Machine-learning estimates, not calculations

We ran ML-hybrid DFT (HSE06) on Al on Hf's site next to interstitial N in HfO2 (Pca21) and found that its E_bind (neutral pair from neutral constituents, energy released on pairing) is 2.56 eV.